Machine-learning estimates, not calculations

Within ML-predicted r2SCAN+rVV10, a hexagonal LaGa2 (10-12)/antifluorite Ir2P (100) junction is found to have a work of interfacial separation of 3.89 J m⁻². Within ML-predicted r2SCAN+rVV10, a tetragonal TiAl (101)/monoclinic NbTe2 (20-1) junction is found to have a work of interfacial separation of 1.34 J m⁻². an Au (001)/BaSO4 (100) stack was studied in ML-predicted r2SCAN+rVV10 (remark: this method failed a lab check: a work of adhesion's change between two substrates), where its work of separation (WoS) equals 0.43 J m⁻². a chalcopyrite MgGeP2 (100)/NaCl-type KI (100) junction was studied in ML-predicted r2SCAN+rVV10, where its work of interfacial separation equals 0.3 J m⁻². Within ML-predicted r2SCAN+rVV10, I4/mcm Mo2B(001) on P63/mmc Nb2AlC(0001) is found to have a work of interfacial separation of 5.29 J m⁻². an orthorhombic PtGe2 (110)/chalcopyrite CuInTe2 (001) junction was studied in ML-predicted r2SCAN+rVV10 (remark: this method failed a lab check: work of separation), where its work of interfacial separation equals 1.1 J m⁻². Within ML-predicted r2SCAN+rVV10, a palmierite-type Ba3P2O8 (0001)/cubic CaS (100) junction is found to have a work of interfacial separation of 0.37 J m⁻². a rhombohedral RbSmO2 (10-14)/monoclinic Cu2SiSe3 (010) junction was studied in ML-predicted r2SCAN+rVV10, where its work of interfacial separation equals 0.81 J m⁻².